Throughout this document, values are a machine-learned model's estimates of what the named functional would produce, not calculations or measurements. Some random noise has been added.

We report the ML-estimated HSE06 binding energy (drop in energy from two distant neutral defects to one neutral pair) for N occupying one O site and one Si atom in place of a host O atom side by side in quartz-type GeO2 as 2.14 eV.
At the ML-estimated HSE06 level, the pairwise binding energy for Au occupying one Ge site immediately neighbouring a single N atom replacing Ge in SiGe (remark: all defects neutral) is about 0.8 eV.
According to ML-estimated HSE06, the pair binding energy (energy of the isolated neutral defects minus that of the neutral pair) for the 1NN complex of interstitial Ta with substitutional Ti on the Ge site in Ge (Fd-3m) equals about 2.0 eV.
The pair binding energy (neutral charge states, negative if unbound) for Be substituting for W and interstitial Fe side by side in bulk 2H-WSe2, according to ML-estimated HSE06, is 3.1 eV.
Note on an interstitial Pd atom at the boundary between Si(111) and a film of Ni3Sb (remark: an idealized interface): segregation energy (minimum dopant energy over interface sites minus its energy within the semiconductor) with ML-estimated r2SCAN is about -1.4 eV.
If ML-estimated r2SCAN is used for Cr(110)/Ta2C(01-12) (anti-CdI2 structure) with 5.9 atoms of H per square nanometre between film and substrate (remark: not checked against measurements), the resulting work of separation (relaxed separated slabs minus the joined interface, per unit area, with the impurity on its preferred side) is 3.2 J/m².
Within the ML-estimated r2SCAN approximation, the relaxed adhesion energy (work per area to split the interface, minimized over which surface keeps the impurity) for the Al(111)-on-VB(101) (CrB structure) interface carrying a sheet density of 8.1e14 H atoms per cm² (remark: not checked against measurements) takes the value 1.2 J/m2.
For an interstitial Sc atom adjacent to Re substituting for Ge in SiGe (F-43m), we find the ML-estimated HSE06 pairing energy (isolated neutral defects minus neutral pair, positive if bound) to be about 2.19 eV.
The ML-estimated HSE06 value of the binding energy (energy released when two neutral defects form a neutral pair) for substitutional Al on the Si site paired with In substituting for Si at nearest-neighbour distance in Si (Fd-3m) is about 0.4 eV.
ML-estimated r2SCAN | a single B interstitial placed at the Ir-on-Si(001) interface (remark: an idealized interface) | interface segregation energy (lowest-energy interface site minus semiconductor bulk site) | -4.4 eV
Within the ML-estimated r2SCAN approximation, the segregation energy (final minus initial energy as the dopant leaves the semiconductor interior for the best interface site) for the In-on-Si substitution at the interface of TiIr3 on Si(001) (remark: an idealized interface) takes the value -0.94 eV.
With ML-estimated HSE06, the capture energy (drop in energy on adding one neutral interstitial to the neutral cluster) for an interstitial Hf atom trapped by a complex of one vacancy and two As on adjoining lattice sites in silicon is about 2.72 eV.
For a system consisting of the defect in Si (Fd-3m) made by adding a single Na interstitial to a complex of one vacancy and two S on adjoining lattice sites (remark: all defects neutral), the ML-estimated HSE06 incremental interstitial binding energy is 2.58 eV.
With exchange and correlation described by ML-estimated r2SCAN+rVV10, the interfacial work of separation (both surfaces relaxed, impurity retained by the one that binds it more strongly) for a film of TiAl(101) on Ti-ended Mn5Si3-type Ti5Si3(10-11) with 6.6 atoms of S per square nanometre at the interface (remark: this method has passed no lab check, and failed one on pairs that react) is about 2.05 J/m2.
With ML-estimated HSE06, the defect binding energy (pair and separate parts all uncharged, positive means bound) for an interstitial B atom and Pd at a site normally held by B side by side in bulk hexagonal BN is 7.7 eV.
Result for the 1NN complex of H at a site normally held by Sb with an extra W atom between lattice sites in GaSb (F-43m), ML-estimated HSE06 level, pair stabilization energy (energy saved by combining two neutral defects into a neutral complex): 2.33 eV.
In ML-estimated HSE06, the total association energy (energy released when the vacancy and all dopants come together, all species neutral) associated with the TeAsV complex in Ge (Fd-3m) is 4.28 eV.
